Estimated by a model fitted to DFT

When hexagonal V2AlC (0001)/orthorhombic WP2 (021) is calculated with surrogate r²SCAN+rVV10, the work of separation is 3.84 J/m².